Estimates from a network trained on simulations for known or invented materials (not calculations):

Q: What does an ML model of a learned potential give for amorphous Si89Ti11 oxide?
A: The density is 2.23 g/cm³.

Task: estimate the ML model of a learned potential result for amorphous Al39Ta30Mg18Si13 oxide.
Answer: density 4.66 g/cm³

Q: What does an ML model of a learned potential give for a-LaTeOx (La:Te = 65:35)?
A: The density is 5.53 g/cm³.

Q: What does an ML model of a learned potential give for a-GeAlOx (Ge:Al = 56:44)?
A: The density is 3.28 g/cm³.

Task: estimate the ML model of a learned potential result for a-Y-Ti-O-N (cation ratio Y:Ti = 60:40, N/(N+O) = 0.33).
Answer: density 4.80 g/cm³

Q: What does an ML model of a learned potential give for a-As–Sb–S (41 at.% As, 13 at.% Sb and 46 at.% S)?
A: The density is 3.62 g/cm³.

Q: What does an ML model of a learned potential give for amorphous Ge35As12Se53?
A: The density is 4.41 g/cm³.

Task: estimate the ML model of a learned potential result for amorphous Ti49Si40Sc11 oxide.
Answer: density 3.22 g/cm³